At the ML-r2SCAN+rVV10 level, K6In3Cu6Pt10 (space group I-4) shows an elastic constant C44 of 23 GPa.

At the ML-r²SCAN level, AgRhO2 (space group C2/m) shows an elastic constant C44 of 17 GPa.

According to ML-r²SCAN, (H3O)2ZrF6 (space group C2/c) has an elastic constant C44 of 21 GPa.

According to ML-r²SCAN, Cs3B6H12O4Br (space group P63mc) has an elastic constant C44 of 10 GPa.

At the ML-r²SCAN level, ScRhAlGe (space group Pmmm) shows an elastic constant C44 of 70 GPa.

At the ML-r²SCAN level, Y3Ag4Rh4 (space group Immm) shows an elastic constant C44 of 37 GPa.

At the ML-r²SCAN level, Y12C5N (space group C2/m) shows an elastic constant C44 of 18 GPa.

According to ML-r2SCAN+rVV10, CaMg6(SO4)4(OH)12 (space group R-3m) has an elastic constant C44 of 37 GPa.

According to ML-r²SCAN, PdIr5S8 (space group F-43m) has an elastic constant C44 of 35 GPa.

According to ML-r²SCAN, ScRh2Si2 (space group I4/mmm) has an elastic constant C44 of 78 GPa.

At the ML-r²SCAN level, La8Mo5Mg (space group I-4) shows an elastic constant C44 of 15 GPa.

According to ML-r²SCAN, BaZn2Xe5F22 (space group Fmmm) has an elastic constant C44 of 10 GPa.